Machine-learning estimates, not calculations

We ran ML-estimated r2SCAN+rVV10 on monoclinic Y2MoO6(010) on rhombohedral SrCN2(01-12) and found that its work of separation is 1.11 J/m².